Estimated by a model fitted to DFT

- TiS₃(101̄)/CdF₂(110) interface: ML-predicted r2SCAN+rVV10 work of separation per unit area 0.6 J/m2
- AgInO₂(011̄2)/Bi₂MgO₆(110) interface: ML-predicted r2SCAN+rVV10 work of separation per unit area 1.7 J/m2
- NbTe₂(201̄)/Sr₃SiO(100) interface: ML-predicted r2SCAN+rVV10 (remark: this method failed a lab check: work of separation) work of separation per unit area 1 J/m2
- F-43m LiZnN(110) on Aea2 Si2CN4(100): ML-predicted r2SCAN+rVV10 work of separation per unit area 1.8 J/m2
- ScB₂(0001)/Ni₃Sn₄(201̄) interface: ML-predicted r2SCAN+rVV10 work of separation per unit area 3.3 J/m2
- ScAl₃(110)/Cr₃C₂(100) interface: ML-predicted r2SCAN+rVV10 work of separation per unit area 3.6 J/m2
- Pt₂Si(100)/AgLaOS(102) interface: ML-predicted r2SCAN+rVV10 (remark: this method failed a lab check: work of separation) work of separation per unit area 1.5 J/m2
- I41/amd YSi2(101) on R-3m Bi(0001): ML-predicted r2SCAN+rVV10 work of separation per unit area 0.7 J/m2
- RuAl(111)/Bi₂Te₂Se(0001) interface: ML-predicted r2SCAN+rVV10 (remark: this method failed a lab check: work of separation) work of separation per unit area 2.5 J/m2
- TiN(100)/ScPt₃(100) interface: ML-predicted r2SCAN+rVV10 work of separation per unit area 2.5 J/m2
- K₃P(0001)/FeP₂(010) interface: ML-predicted r2SCAN+rVV10 work of separation per unit area 0.8 J/m2
- P4/mmm PdHg(101) on P-1 Mg2V2O7(001): ML-predicted r2SCAN+rVV10 (remark: this method failed a lab check: work of separation) work of separation per unit area 0.6 J/m2
- Fm-3m Al(110) on P63/mmc Tc(0001): ML-predicted r2SCAN+rVV10 work of separation per unit area 3.5 J/m2
- P-62m Pd2Si(10-10) on P63/mmc InGaO3(10-12): ML-predicted r2SCAN+rVV10 (remark: this method failed a lab check: work of separation) work of separation per unit area 2.5 J/m2
- I41/amd MoB(001) on Fm-3m Al(100): ML-predicted r2SCAN+rVV10 work of separation per unit area 3.3 J/m2
- Pnma TcP3(100) on Fm-3m LiCl(100): ML-predicted r2SCAN+rVV10 work of separation per unit area 0.2 J/m2
- Hf₅Al₃N(101̄0)/CaF₂(110) interface: ML-predicted r2SCAN+rVV10 (remark: this method failed a lab check: work of separation) work of separation per unit area 0.8 J/m2
- P63/mmc Ru2B3(10-10) on Pbam Ca2SnO4(010): ML-predicted r2SCAN+rVV10 (remark: this method failed a lab check: work of separation) work of separation per unit area 2.8 J/m2
- Sc₅Si₃(0001)/Ge₂As₂Te₅(0001) interface: ML-predicted r2SCAN+rVV10 (remark: this method failed a lab check: work of separation) work of separation per unit area 2.4 J/m2
- ThRh₃(100)/Nb(111) interface: ML-predicted r2SCAN+rVV10 work of separation per unit area 5.6 J/m2
- TaB₂(101̄2)/NbP(101) interface: ML-predicted r2SCAN+rVV10 work of separation per unit area 3.2 J/m2
- Fm-3m ScSe(100) on P-6m2 MoC(10-11): ML-predicted r2SCAN+rVV10 work of separation per unit area 2.7 J/m2
- Fm-3m Rh(100) on P-31m CaSb2O6(10-12): ML-predicted r2SCAN+rVV10 (remark: this method failed a lab check: work of separation) work of separation per unit area 1.7 J/m2
- ZrSi(010)/Ta₃N₅(110) interface: ML-predicted r2SCAN+rVV10 (remark: this method failed a lab check: work of separation) work of separation per unit area 1.7 J/m2